Output of a DFT surrogate:

When amorphous Ga32Te42Se26 is calculated with an ML model of a learned potential, the mass density is 5.00 g cm⁻³.
We ran an ML model of a learned potential on Al44.1O35.2N20.7 glass and found that its mass density is 2.99 g cm⁻³.
We ran an ML model of a learned potential on Al32.8Ti3.9Ta2.3O57.3N3.7 glass and found that its mass density is 3.50 g cm⁻³.
When silicon titanium aluminum oxide glass (Si0.46Ti0.43Al0.11O1.945) is calculated with an ML model of a learned potential, the mass density is 2.89 g cm⁻³.
We ran an ML model of a learned potential on Se-Ga-Ge-Sb glass (34 at.% Ga, 25 at.% Ge and 6 at.% Sb, balance Se) and found that its mass density is 4.85 g cm⁻³.
We ran an ML model of a learned potential on Te-Ge-Ti glass (29 at.% Ge and 7 at.% Ti, balance Te) and found that its mass density is 5.24 g cm⁻³.
When Si26.1La6.4Al3.2O59.1N5.1 glass is calculated with an ML model of a learned potential, the mass density is 3.14 g cm⁻³.
When S-Se-As-Si glass (33 at.% Se, 27 at.% As and 7 at.% Si, balance S) is calculated with an ML model of a learned potential, the mass density is 3.27 g cm⁻³.
We ran an ML model of a learned potential on Te-As-Si-Se glass (31 at.% As, 24 at.% Si and 5 at.% Se, balance Te) and found that its mass density is 4.40 g cm⁻³.
When amorphous As75Ta25 oxynitride with 28% N is calculated with an ML model of a learned potential, the mass density is 5.04 g cm⁻³.
When tellurium magnesium oxide glass (Te0.62Mg0.38O1.62) is calculated with an ML model of a learned potential, the mass density is 4.32 g cm⁻³.
We ran an ML model of a learned potential on amorphous Ge23Si9Se68 and found that its mass density is 3.64 g cm⁻³.
When S-As-Si glass (26 at.% As and 19 at.% Si, balance S) is calculated with an ML model of a learned potential, the mass density is 2.33 g cm⁻³.
When lanthanum silicon yttrium titanium oxide glass (La0.36Si0.33Y0.23Ti0.08O1.705) is calculated with an ML model of a learned potential, the mass density is 4.74 g cm⁻³.
When amorphous As28Ge17Se48Te7 is calculated with an ML model of a learned potential, the mass density is 4.30 g cm⁻³.
When silicon strontium oxide glass (Si0.74Sr0.26O1.74) is calculated with an ML model of a learned potential, the mass density is 2.86 g cm⁻³.
We ran an ML model of a learned potential on amorphous As8Si92 and found that its mass density is 3.89 g cm⁻³.
We ran an ML model of a learned potential on amorphous La47S37Ta16 oxynitride with 20% N and found that its mass density is 5.58 g cm⁻³.
When S-Pb-Sb glass (28 at.% Pb and 17 at.% Sb, balance S) is calculated with an ML model of a learned potential, the mass density is 4.72 g cm⁻³.
When silicon aluminum strontium oxide glass (Si0.62Al0.34Sr0.04O1.79) is calculated with an ML model of a learned potential, the mass density is 2.44 g cm⁻³.
When Se-Te-Ge-Ga glass (28 at.% Te, 11 at.% Ge and 6 at.% Ga, balance Se) is calculated with an ML model of a learned potential, the mass density is 4.68 g cm⁻³.
We ran an ML model of a learned potential on Si-Sr-Al-O glass (cation ratio Si:Sr:Al = 91:6:3) and found that its mass density is 2.34 g cm⁻³.
When amorphous Sb25Sn29Se35S11 is calculated with an ML model of a learned potential, the mass density is 5.32 g cm⁻³.
When amorphous La40Si36Mg17Ta7 oxide is calculated with an ML model of a learned potential, the mass density is 4.83 g cm⁻³.
When amorphous Se23Sb34Te43 is calculated with an ML model of a learned potential, the mass density is 5.71 g cm⁻³.
When Si-Ta-O glass (cation ratio Si:Ta = 79:21) is calculated with an ML model of a learned potential, the mass density is 3.22 g cm⁻³.
When Si24.7Mg15.1O51.8N8.4 glass is calculated with an ML model of a learned potential, the mass density is 2.62 g cm⁻³.
When Se-S glass (21 at.% S, balance Se) is calculated with an ML model of a learned potential, the mass density is 3.65 g cm⁻³.
When Te22.4Ta10.5O59N8 glass is calculated with an ML model of a learned potential, the mass density is 5.34 g cm⁻³.
We ran an ML model of a learned potential on amorphous Sc59S41 oxide and found that its mass density is 3.37 g cm⁻³.
We ran an ML model of a learned potential on gallium silicon titanium oxide glass (Ga0.61Si0.22Ti0.17O1.695) and found that its mass density is 3.72 g cm⁻³.
When amorphous Ge27As22S51 is calculated with an ML model of a learned potential, the mass density is 3.22 g cm⁻³.